Surrogate-model predictions for materials that may not exist (not calculations).

a-As₀.₃₇Se₀.₃₇Hf₀.₂₆
functional: ML-r²SCAN with HSE06's shift
remark: a learned potential made the glass; this method failed a lab check
predicted Tauc gap: 1.74 eV

amorphous Ge47Te33Se20
functional: ML-r²SCAN with HSE06's shift
remark: a learned potential made the glass; this method failed a lab check
predicted Tauc gap: 0.50 eV

a-Si₀.₅₈Al₀.₂Ba₀.₁₁Y₀.₁₁O₁.₇₃
functional: ML-r²SCAN with HSE06's shift
remark: a learned potential made the glass; this method failed a lab check
predicted Tauc gap: 6.54 eV

amorphous Ag59Zr25Ga16 oxide
functional: ML-r²SCAN with HSE06's shift
remark: a learned potential made the glass; this method failed a lab check
predicted Tauc gap: 2.71 eV

amorphous silicon lanthanum aluminum oxynitride (Si₀.₆La₀.₂₂Al₀.₁₈O₀.₅₅₄N₀.₈₃₁)
functional: ML-r²SCAN with HSE06's shift
remark: a learned potential made the glass; this method failed a lab check
predicted Tauc gap: 4.40 eV

a-Zr₀.₃₉Ta₀.₂₇Hf₀.₂₄Ge₀.₁O₂.₁₃
functional: ML-r²SCAN with HSE06's shift
remark: a learned potential made the glass; this method failed a lab check
predicted Tauc gap: 4.94 eV

amorphous Sb40Te36Se17S7
functional: ML-r²SCAN with HSE06's shift
remark: a learned potential made the glass; this method failed a lab check
predicted Tauc gap: 0.87 eV

a-Ta₀.₄Y₀.₃₁Hf₀.₂₉O₂.₀₄
functional: ML-r²SCAN with HSE06's shift
remark: a learned potential made the glass; this method failed a lab check
predicted Tauc gap: 4.96 eV